# Output of a DFT surrogate for possibly hypothetical materials

rhombohedral V₃Fe₅Zn₂ in R3m, no. 160, (11-20)-oriented surface by ML-r2SCAN meta-GGA → vacuum work function 4.64 eV